A machine-learned model estimated all of the following values to approximate the stated functional; they are not calculations or measurements. Some random noise has been added.

For the Ca-on-Mo substitution as a nearest neighbour of substitutional C on the Mo site in bulk 2H-MoS2, the pair binding strength (energy by which the neutral pair lies below its separate neutral constituents) at the ML-estimated HSE06 level of theory is 1.2 eV.
With the ML-estimated HSE06 functional, the association energy (energy released on pairing, with all species neutral) for zinc-blende GaP containing Sr at a site normally held by Ga and the Se-on-P substitution as nearest neighbours works out to about 2.6 eV.
Checked the ML-estimated HSE06 neutral binding energy (referenced to the two isolated neutral defects, positive if pairing is favoured) for a vacant Mo site and the Bi_S substitutional defect on neighbouring sites in monolayer MoS2 and got about 2.2 eV.
Checked the ML-estimated HSE06 defect binding energy (pair and separate parts all uncharged, positive means bound) for a complex of the Sb_Al substitutional defect and interstitial H at nearest-neighbour separation in Al2O3 (C2/m) and got 1.28 eV.
Our ML-estimated HSE06 estimate of the binding energy for the 1NN complex of La occupying one Ti site with a single Ti vacancy in anatase TiO2 (remark: all defects neutral) is 1.2 eV.
If you need the neutral binding energy (referenced to the two isolated neutral defects, positive if pairing is favoured) for substitutional Ta on the In site and H substituting for P in adjacent positions in the zinc-blende InP lattice, ML-estimated HSE06 gives about 0.80 eV.
If ML-estimated HSE06 is used for Si occupying one O site paired with one Ti atom in place of a host Be atom at nearest-neighbour distance in BeO (P63mc), the resulting binding energy (drop in energy from two distant neutral defects to one neutral pair) is 3.54 eV.
ML-estimated HSE06 puts the pairwise binding energy for a vacant O site and the C-on-O substitution side by side in MgO (Fm-3m) (remark: all defects neutral) at 2.4 eV.
Within the ML-estimated HSE06 approximation, the defect binding energy (pair and separate parts all uncharged, positive means bound) for the nearest-neighbour configuration of S at a site normally held by O and one Si atom in place of a host O atom in rutile TiO2 takes the value -0.4 eV.
For HfZrO4 containing Cr at an interstitial site and Mn substituting for Zr as nearest neighbours, the neutral binding energy (referenced to the two isolated neutral defects, positive if pairing is favoured) at the ML-estimated HSE06 level of theory is 7.4 eV.
In this work, the complex binding energy (sum of the two neutral formation energies minus that of the neutral pair) for a vacancy on the O sublattice and a single B interstitial on neighbouring sites in LaAlO3 at the ML-estimated HSE06 level is about 2.03 eV.
The ML-estimated HSE06 result for the defect-pair binding energy of a single Fe atom replacing Hf paired with the S_O substitutional defect at nearest-neighbour distance in HfO2 (Pca21) (remark: all defects neutral) is 2.8 eV.
